A fitted model's guesses for possibly hypothetical materials:

We ran ML-r²SCAN+rVV10 on Cu2O(111) covered by LiB3O5(210) and found that its interfacial dipole is -0.47 eV.
When V2MoO8(010) covered by ScF3(110) is calculated with ML-r²SCAN+rVV10, the interfacial dipole is 1.28 eV.
We ran ML-r²SCAN+rVV10 on Pb2O3(100) covered by ErAuSn(110) and found that its interfacial dipole is -0.50 eV.
When BeF2(10-10) covered by PrBr3(10-10) is calculated with ML-r²SCAN+rVV10, the interfacial dipole is -0.79 eV.
When ZnO(11-20) covered by KSmS2(10-11) is calculated with ML-r²SCAN+rVV10, the interfacial dipole is -1.39 eV.
When Fm-3m KBr(100) on P6/mmm Li3N(10-10) is calculated with ML-r²SCAN+rVV10, the interfacial dipole is -0.48 eV.
When tetragonal GeO2(110) covered by MoP(10-11) is calculated with ML-r²SCAN+rVV10, the interfacial dipole is -1.67 eV.
When Ta3N5(001) covered by Al(110) is calculated with ML-r²SCAN+rVV10, the interfacial dipole is 0.88 eV.